Estimated by a model fitted to DFT

Compound; Method; Remark; Ideal work of separation [J/m²]
TaSi2(0001)/Ag(100) stack; estimated r2SCAN+rVV10; -; 2.41
rhombohedral GeTe(11-20)/MgTe2O5(110) stack; estimated r2SCAN+rVV10; -; 0.39
PrPt2(110)/TaN(10-11) (P-62m) stack; estimated r2SCAN+rVV10; -; 2.95
Nb(110) on LaGaO3(100) (orthorhombic perovskite structure); estimated r2SCAN+rVV10; this method failed a lab check: a work of adhesion's change between two substrates; 2.63
BaZnOS(010)/cubic PbTiO3(100) stack; estimated r2SCAN+rVV10; -; 0.63
I4/mcm RbN3(001) on F-43m AlSb(110); estimated r2SCAN+rVV10; -; 0.7
R3c LiNbO3(11-20) on P42/mnm MgF2(100); estimated r2SCAN+rVV10; -; 1.84
SrHg(100)/PdAs2(110) stack; estimated r2SCAN+rVV10; -; 2.07
Fm-3m Rb2Se(111) on I-42d AgAlS2(103); estimated r2SCAN+rVV10; -; 0.44
Nb3Pt(111)/MgCl2(0001) stack; estimated r2SCAN+rVV10; this method failed a lab check: work of separation; 0.44
CuTe(001)/RbTmS2(0001) stack; estimated r2SCAN+rVV10; this method failed a lab check: work of separation; 0.25
bcc W(110)/Ta5N6(0001) stack; estimated r2SCAN+rVV10; -; 2.96
Y6WO12(01-12)/NaH(100) stack; estimated r2SCAN+rVV10; -; 0.99
MoO3(100)/Li2Te(110) stack; estimated r2SCAN+rVV10; -; 0.51
V2C(110)/LaZn(100) stack; estimated r2SCAN+rVV10; -; 3.47
Ir2Si(001)/Ta2C(10-10) stack; estimated r2SCAN+rVV10; -; 5.48
Ta5B6(010)/BaSnF6(11-20) stack; estimated r2SCAN+rVV10; this method failed a lab check: work of separation; 0.45
MnSb(10-10)/PtTe2(0001) stack; estimated r2SCAN+rVV10; -; 0.46
Ag(111)/rhombohedral Ga2O3(0001) stack; estimated r2SCAN+rVV10; this method failed a lab check: work of separation; 1.2
Co2FeAl(110)/Ba2MgWO6(111) stack; estimated r2SCAN+rVV10; this method failed a lab check: work of separation; 0.77
Mg(10-10)/Ta2AlC(0001) stack; estimated r2SCAN+rVV10; -; 3.43
Nb3B2(111)/trigonal La2O3(0001) stack; estimated r2SCAN+rVV10; this method failed a lab check: work of separation; 1.84
Cmcm ZrSi(001) on P-3m1 BaMg2P2(0001); estimated r2SCAN+rVV10; this method failed a lab check: work of separation; 1.16
P4132 Ta3Al2C(100) on P4/mmm K2PtCl4(001); estimated r2SCAN+rVV10; this method failed a lab check: work of separation; 1.8